ML estimates for possibly hypothetical materials (not simulated directly):

ML-r2SCAN shifted to the HSE06 gap run on rhombohedral Ac6Bi2Li3ScSe9 (space group R-3) finished: refractive index at long wavelengths = 2.8
ML-r2SCAN+rVV10 shifted to the HSE06 gap run on monoclinic Se4TeZr (space group P2/m) finished: refractive index at long wavelengths = 3.9
ML-r2SCAN+U shifted to the HSE06 gap run on orthorhombic HoInO3 (space group Pnma) finished: refractive index at long wavelengths = 2.0
ML-r2SCAN shifted to the HSE06 gap run on orthorhombic CsF11Zr2 (space group Ima2) finished: refractive index at long wavelengths = 1.48
ML-r2SCAN+rVV10 shifted to the HSE06 gap run on monoclinic CeKRbS3 (space group P21/m) finished: refractive index at long wavelengths = 2.1
ML-r2SCAN+rVV10 shifted to the HSE06 gap run on K2NaAlP2 (space group Ibam) finished: refractive index at long wavelengths = 2.4
ML-r2SCAN+U+rVV10 shifted to the HSE06 gap run on Cs2VCl5 (space group Fmm2) finished: refractive index at long wavelengths = 1.7
ML-r2SCAN shifted to the HSE06 gap run on tetragonal Li4S4Sn (space group P-421c) finished: refractive index at long wavelengths = 2.1